Within ML-r2SCAN, YSrCa6 in P-6m2 is found to have a lowest plasmon of 4.8 eV.

C3H8N4O2S in P21/c was studied in ML-r2SCAN, where its vibrational free energy (298 K) equals 188 meV/atom.